Formula & Space group & System & Functional & γ$_{surf}$ [J m⁻²] \\
\hline
NiAl$_{2}$ & No. 164 & (10$\bar{1}$0) face & ML-r²SCAN & 1.67 \\
Co$_{3}$Ge$_{2}$Se & No. 14 & (100) face & ML-LDA & 1.16 \\
AgInAlAsS$_{2}$ & No. 44 & (116) face & ML-r²SCAN & 0.53 \\
Al8BiAs7 & F-43m & (311) surface & ML-r²SCAN & 0.97 \\